Machine-learning estimates:

Crystal  Symmetry  Functional  Predicted band gap [eV]
orthorhombic H4SeSi  Amm2, no. 38  ML-HSE06  4.3
orthorhombic In6MgSn5  Cmmm, no. 65  ML-HSE06  0.0
orthorhombic RuAs2 (ruthenium diarsenide)  Pnnm, no. 58  an ML model of an optimally tuned hybrid with spin-orbit coupling  0.7
SnCuAsP  P3m1  ML-HSE06  0.0
monoclinic F8KTa2  C2/m, no. 12  ML-HSE06  0.1
Fr3Cu2Br2F5  I4/mmm  ML-HSE06  2.0
Tl3K2OsO6  C2/m  ML-HSE06  0.7
orthorhombic As3Ba2Ni  Fmmm, no. 69  ML-HSE06  0.0
triclinic C14H14N2O4Se  P-1, no. 2  ML-HSE06  3.3
orthorhombic Nb2O7Pb2  Imma, no. 74  ML-G0W0 with spin-orbit coupling  2.8
CsPdF  C2/m  ML-HSE06  1.3
orthorhombic LuP2Rb3  Ibam, no. 72  ML-HSE06  1.5
monoclinic LiMnH13C12O8  P21, no. 4  ML-HSE06  3.8
orthorhombic Ba5Ge2Pt2  Cmce, no. 64  ML-HSE06  0.0
monoclinic Lu3O10Os2  C2/m, no. 12  ML-HSE06  0.6
monoclinic Gd3Lu13O24  C2, no. 5  ML-HSE06  5.3